Estimates, from a fitted model

La3TaO7 shows an ML-estimated formation enthalpy of around -3.64 eV per atom.
Cd3Fe6Hg2S11 has an ML-estimated band-gap energy of 2.03 eV at room temperature.
props['V1.9Ta0.1O5 (space group Pmmn)']['ML-estimated band gap'] = '1.84 eV'
NZP-type BaTi4(PO4)6 has an ML-estimated energy gap of 3.3 electron-volts at room temperature.